Surrogate-model predictions for possibly hypothetical materials (not calculations)

formula  space group  system  functional  remark  result
Y₂SrS₄  Cmcm  C on the S site  ML-r2SCAN with HSE06 band edges  further charges may be stable  (0/−) acceptor level below the conduction band 0.80 eV
SnTaNb₄C₂  P6̄m2  -  ML-r²SCAN  -  R(633 nm) 53.5 %